Estimates, from a fitted model

At 300 K, CoB6 has an ML-estimated thermionic work function of 5.0 eV.